Crystal, Space group, Case, Functional, Remark, Result
Sc4Mg2PdCu, P4mm, -, ML-r²SCAN, -, bulk elastic modulus 68 GPa
Os(0001) coating on C40-structured VSi2(11−21), -, -, ML-r²SCAN+rVV10, this method failed a lab check, W_sep 4.76 J/m^2
ZnSe0.6875Te0.3125/Zn0.5Mg0.5Se on Zn0.5Mg0.5Se(001), -, -, ML-HSE06 + SOC, this method failed a lab check, band offset VBM(ZnSe0.6875Te0.3125) − VBM(Zn0.5Mg0.5Se) 0.93 eV
Sc8Co3Pd4Pt6, Fm-3m, -, ML-r²SCAN, -, predicted band gap 0.00 eV
PbZr0.25Ti0.75O3/LaAl0.5Ga0.5O3 on CaSnO3(001), -, -, an ML model of a dielectric-dependent hybrid + SOC, this method failed a lab check, band offset CBM(LaAl0.5Ga0.5O3) − CBM(PbZr0.25Ti0.75O3) 2.08 eV
"amorphous SiO2/HfO2 with a mixed-oxide dipole layer (75% Sn, 25% La)", -, -, ML-r²SCAN, a learned potential made the glass; this method failed a lab check; the HfO2 is largely crystalline, threshold voltage shift -0.196 V
TaGe3, I4/mmm, -, ML-r²SCAN, -, intrinsic resistivity at 300 K 25.7 μΩ-cm
Ba2SrC3N6, P21212, N self-interstitial (N_i), ML-DD-RSH-CAM, further charges may be stable, (0/1-) thermodynamic transition level above the valence band edge 3.27 eV
Sn0.03125Si0.96875/GaSb0.1875As0.8125 interface grown on In0.375Ga0.625As(001), -, -, ML-HSE06 + SOC, this method failed a lab check, band offset CBM(GaAs0.8125Sb0.1875) − CBM(Si0.96875Sn0.03125) 0.47 eV
P63/mmc Cr2AlC(0001) on Pnma SrHfO3(001), -, -, ML-r²SCAN+rVV10, this method failed a lab check, W_sep 2.09 J/m^2
MgCr4Se8, F-43m, -, ML-r²SCAN, -, plasma frequency ω_p 1.48 eV
Sr6Ca23Cd, Fm-3m, -, "ML-r²SCAN, quasi-harmonic to first order", -, average linear CTE at room temperature (r2SCAN) 18.8 ppm/°C
a-Si0.58As0.25Ga0.17, -, -, an ML model of a learned potential, -, density (d) 4.06 g/cm^3
La4Ge12RuPt3, R-3, -, ML-r²SCAN, -, plasma frequency ω_p 2.44 eV
V2O2BrS, P213, -, ML-r²SCAN+U+rVV10, -, hole effective mass 6.5 m0
MnHf5As5, C2/m, -, ML-r²SCAN, -, intrinsic resistivity at 300 K 77 μΩ-cm